Estimates from a network trained on simulations for real and hypothetical materials

At the ML-HSE06 level, a-Ga0.5La0.41Y0.09OxNy (N/(N+O) = 0.14) (remark: a learned potential made the glass) shows an estimated E_g including tail states of 3.9 eV.
At the ML-r²SCAN with HSE06 band edges level, the O_i defect in W2Gd2O9 (#60) (in the growth that favours it most) (remark: further charges may be stable) shows a formation energy for E_F in the middle of the band gap of 2.6 eV.
According to ML-r²SCAN with hybrid band edges, amorphous Si0.6In0.4O1.2 on GaN (remark: a learned potential made the glass; this method failed a lab check) has an electron injection barrier of 0.7 eV.
At the ML-r2SCAN level, W4Co2Al3Ta6La (#156) shows an estimated energy band gap of 0.0 eV.
According to ML-r²SCAN+rVV10 with HSE06 band edges, the ε-GaSe(0001)/cubic NbRuSb(110) heterojunction has a valence band step from NbRuSb to GaSe of -0.8 eV.
According to ML-r²SCAN+rVV10, a-Si0.58H0.27C0.15 (2.357 g/cc) (remark: a learned potential made the glass) has a formation energy per atom of 0.2 eV atom⁻¹.
At the ML-r2SCAN level, the (331) surface of Mg4Ni3Sn2IrPd12 (Fm-3m) shows an E_vac − E_F of 4.4 eV.
At the ML-r²SCAN+rVV10 level, Rb2SiP2 (#72) (remark: without LO-TO splitting) shows a highest optical phonon frequency at Γ of 493 cm^-1.